ML-r²SCAN predicts that the (013) surface plane of TaAsS (Immm) has a work function Φ of 5.05 eV. ML-r²SCAN predicts that the (110) surface plane of holmium thallium selenide Ho<sub>2</sub>TlSe (P4/nmm) has a work function Φ of 3.45 eV.